{"compound": "film of Sr3V2O8 (0001) on Zn2SnO4 (001) [spinel (100)]", "method": "ML-r²SCAN+rVV10 with HSE06 band edges", "band offset VBM(Sr3V2O8) − VBM(Zn2SnO4) [eV]": -1.0}
{"compound": "film of Ag2BaGeS4 (001) on cubic C (100)", "method": "ML-r²SCAN+rVV10 with HSE06 band edges", "band offset VBM(Ag2BaGeS4) − VBM(C) [eV]": 0.6}
{"compound": "film of MgIn2S4 (100) on Al5C3N (0001)", "method": "ML-r²SCAN+rVV10 with HSE06 band edges", "band offset VBM(MgIn2S4) − VBM(Al5C3N) [eV]": -1.9}
{"compound": "film of ZnO (11-20) on SrBi2O4 (100)", "method": "ML-r²SCAN+rVV10 with HSE06 band edges", "band offset VBM(ZnO) − VBM(SrBi2O4) [eV]": -0.1}
{"compound": "film of PbClF (001) on trigonal SiO2 (10-10)", "method": "ML-r²SCAN+rVV10 with HSE06 band edges", "band offset VBM(PbClF) − VBM(SiO2) [eV]": 1.5}
{"compound": "film of K2Pt (110) on AlP (110)", "method": "ML-r²SCAN+rVV10 with HSE06 band edges", "band offset VBM(K2Pt) − VBM(AlP) [eV]": 0.1}
{"compound": "film of CaMoO4 (001) on MgO (100)", "method": "ML-r²SCAN+rVV10 with HSE06 band edges", "band offset VBM(CaMoO4) − VBM(MgO) [eV]": -1.8}
{"compound": "Pbam PbZrO3(001) on Pc Ag2ZnSiS4(010)", "method": "ML-r²SCAN+rVV10 with HSE06 band edges", "band offset VBM(PbZrO3) − VBM(Ag2ZnSiS4) [eV]": -0.7}
{"compound": "film of ZnTe (110) on La2O2S (0001)", "method": "ML-r²SCAN+rVV10 with HSE06 band edges", "band offset VBM(ZnTe) − VBM(La2O2S) [eV]": 1.3}
{"compound": "film of PdSe (001) on RbAgO (110)", "method": "ML-r²SCAN+rVV10 with HSE06 band edges", "band offset VBM(PdSe) − VBM(RbAgO) [eV]": 0.8}
{"compound": "film of perovskite CaSnO3 (010) on Ba3GeO (010)", "method": "ML-r²SCAN+rVV10 with HSE06 band edges", "band offset VBM(CaSnO3) − VBM(Ba3GeO) [eV]": -3.8}
{"compound": "film of rhombohedral GeTe (11-20) on SrSiO3 (10-1)", "method": "ML-r²SCAN+rVV10 with HSE06 band edges", "band offset VBM(GeTe) − VBM(SrSiO3) [eV]": 4.3}
{"compound": "Fm-3m LiBr(100) on C2/m As2Te3(001), fit 2", "method": "ML-r²SCAN+rVV10 with HSE06 band edges", "band offset VBM(LiBr) − VBM(As2Te3) [eV]": -2.2}
{"compound": "film of AlN (11-20) on RbN3 (100)", "method": "ML-r²SCAN+rVV10 with HSE06 band edges", "band offset VBM(AlN) − VBM(RbN3) [eV]": 0.8}
{"compound": "R3m Sb2TeSe2(0001) on F-43m ZnSe(110), fit 2", "method": "ML-r²SCAN+rVV10 with HSE06 band edges", "band offset VBM(Sb2TeSe2) − VBM(ZnSe) [eV]": 1.0}
{"compound": "Fm-3m KCl(100) on I-42m Zr3GeO8(101)", "method": "ML-r²SCAN+rVV10 with HSE06 band edges", "band offset VBM(KCl) − VBM(Zr3GeO8) [eV]": -0.6}
{"compound": "F-43m SiC(100) on Pbca ZnAs(010), fit 2", "method": "ML-r²SCAN+rVV10 with HSE06 band edges", "band offset VBM(SiC) − VBM(ZnAs) [eV]": -1.3}
{"compound": "film of SnF4 (001) on Gd2O3 (110)", "method": "ML-r²SCAN+rVV10 with HSE06 band edges", "remark": "4f levels left out", "band offset VBM(SnF4) − VBM(Gd2O3) [eV]": -4.4}
{"compound": "film of hexagonal GaN (10-10) on LaOCl (001)", "method": "ML-r²SCAN+rVV10 with HSE06 band edges", "band offset VBM(GaN) − VBM(LaOCl) [eV]": 1.7}
{"compound": "film of InTaO4 (110) on BaSnO3 (110)", "method": "ML-r²SCAN+rVV10 with HSE06 band edges", "band offset VBM(InTaO4) − VBM(BaSnO3) [eV]": -0.3}
{"compound": "Pnma Sb2Se3(100) on Pnma YScO3(100)", "method": "ML-r²SCAN+rVV10 with HSE06 band edges", "band offset VBM(Sb2Se3) − VBM(YScO3) [eV]": 1.9}
{"compound": "film of KNbO3 (010) on ZrSiO4 (100)", "method": "ML-r²SCAN+rVV10 with HSE06 band edges", "band offset VBM(KNbO3) − VBM(ZrSiO4) [eV]": 0.2}
{"compound": "film of KTbS2 (10-14) on Sr3As4 (110)", "method": "ML-r²SCAN+rVV10 with HSE06 band edges", "remark": "4f levels left out", "band offset VBM(KTbS2) − VBM(Sr3As4) [eV]": -1.5}
{"compound": "film of La2O2Se (0001) on BaZrO3 (110), fit 2", "method": "ML-r²SCAN+rVV10 with HSE06 band edges", "band offset VBM(La2O2Se) − VBM(BaZrO3) [eV]": 1.8}
{"compound": "film of SrBiO3 (10-1) on Pb2ZrTiO6 (110) [perovskite (100)]", "method": "ML-r²SCAN+rVV10 with HSE06 band edges", "band offset VBM(SrBiO3) − VBM(Pb2ZrTiO6) [eV]": 0.6}
{"compound": "film of Rb2P3 (001) on AgInS2 (110), fit 2", "method": "ML-r²SCAN+rVV10 with HSE06 band edges", "band offset VBM(Rb2P3) − VBM(AgInS2) [eV]": 1.5}
{"compound": "film of CaSe (100) on SiO2 (001) (I-42d), fit 2", "method": "ML-r²SCAN+rVV10 with HSE06 band edges", "band offset VBM(CaSe) − VBM(SiO2) [eV]": 3.5}
{"compound": "film of CuCrO2 (11-20) on LiZnP (110)", "method": "ML-r²SCAN+rVV10 with HSE06 band edges", "band offset VBM(CuCrO2) − VBM(LiZnP) [eV]": -1.0}
{"compound": "film of SrO2 (001) on PbSe (100), fit 2", "method": "ML-r²SCAN+rVV10 with HSE06 band edges", "band offset VBM(SrO2) − VBM(PbSe) [eV]": -1.7}
{"compound": "film of PtO2 (010) on CdP2 (010)", "method": "ML-r²SCAN+rVV10 with HSE06 band edges", "band offset VBM(PtO2) − VBM(CdP2) [eV]": -0.4}
{"compound": "film of AlInP2 (100) [zincblende (110)] on CaO2 (001)", "method": "ML-r²SCAN+rVV10 with HSE06 band edges", "band offset VBM(AlInP2) − VBM(CaO2) [eV]": 1.2}
{"compound": "film of Sr3P4 (100) on SrTiO3 (100)", "method": "ML-r²SCAN+rVV10 with HSE06 band edges", "band offset VBM(Sr3P4) − VBM(SrTiO3) [eV]": 2.8}